MoOSe (space group C2/m, No. 12) was studied in ML-r²SCAN, where its second-order elastic constant C12 equals 47 GPa.
Within ML-r2SCAN+rVV10 and r2SCAN, Cs2B2Pt3Se3O7 (space group P-1, No. 2) is found to have a hole polaron coupling constant (Froehlich alpha) of 3.4.